# Values estimated by a neural network for known or invented materials (not calculations)

With ML-r²SCAN, we obtain for Ta3Ru4Cu (Im-3m, No. 229) a rigidity modulus of 109 GPa.

With ML-r2SCAN with HSE06 band edges, we obtain for Mg2La on 6H-SiC(000-1) (remark: this method failed a lab check) a ΦBn of 1.4 eV.

Calculations on Na2Sr2Sc2Ga2Te2S7 (R3) with ML-r²SCAN yield an effective mass of electrons of 1.3 m0.

Calculations on a neutral Te monovacancy (V(Te)) in Cu2CdSiTeS3 (Cm, No. 8) (Te-rich regime) with ML-r²SCAN yield an E_form of 1.9 eV.

With ML-r2SCAN+rVV10, we obtain for the (010) CoGaAl2O6 surface (Pc, No. 7) an ionisation energy of 6.5 eV.

Calculations on Ru4Pt3Zn (I4/mmm, No. 139) with ML-r²SCAN yield a ΔHf of -0.1 eV/atom.

With ML-r2SCAN+rVV10, we obtain for amorphous indium-germanium-selenium (21 at.% In, 46 at.% Ge and 33 at.% Se) (remark: a learned potential made the glass) a ΔEf of -0.2 eV/atom.

Calculations on LaAg2NiP (R3m, No. 160) with ML-r²SCAN yield a ΔHf of -0.6 eV/atom.

With ML-r²SCAN, we obtain for amorphous Al26.9Si13.3O45.4N14.3 (remark: a learned potential made the glass) a formation energy E_f of -2.5 eV/atom.

Calculations on MoRh3 on c-BN(110) with ML-r2SCAN with HSE06 band edges (remark: this method failed a lab check) yield a ΦBn of 3.1 eV.

With ML-HSE, we obtain for amorphous gallium-arsenic-tellurium-selenium (12 at.% Ga, 40 at.% As, 25 at.% Te and 23 at.% Se) (remark: a learned potential made the glass) an estimated gap without tail states of 1.6 eV.

With ML-r²SCAN, we obtain for a neutral Ga vacancy in GaPt3 (Pm-3m) (Ga-rich) an E_form of 2.4 eV.

Calculations on the (0001) LiAlSb2S6 surface (P-31c, No. 163) with ML-r2SCAN+rVV10 yield an ionisation energy of 6.5 eV.

With ML-r2SCAN+rVV10, we obtain for titanium(0001) bonded to Zr-ended calcium zirconate (010) (remark: this method failed a lab check) an interface separation energy of 2.5 J m⁻².

With ML-r²SCAN, we obtain for SnB2Pb2O6 (Amm2) a mh of 1.1 m0.

With ML-r2SCAN+rVV10 with HSE06 band edges, we obtain for lead(001) bonded to thorium dioxide (110) a ΦBn of 3.2 eV.